* cubic K2Pt(111) with a fcc Cu(110) overlayer: ML-r²SCAN+rVV10 (remark: this method failed a lab check) work of separation 1.26 J/m²
* tetragonal ZnSnAs2(110) with a hexagonal AuSn(0001) overlayer: ML-r²SCAN+rVV10 (remark: this method failed a lab check) work of separation 1.25 J/m²